Rough figures, taken from calculations and perturbed at random

compound & space group & case & functional & result \\
\hline
α-Al2O3 & - & Si occupying one Al site next to Y occupying one Al site & approximate HSE06 & fixed-charge binding energy (q = +1) 0.3 eV \\
ZrN & Fm-3m & Sn migration by the vacancy mechanism, rock-salt, on Zr's site, paired with a vacancy of Zr & approximate r2SCAN & hopping barrier for long-range diffusion (in all three dimensions) 3.5 eV \\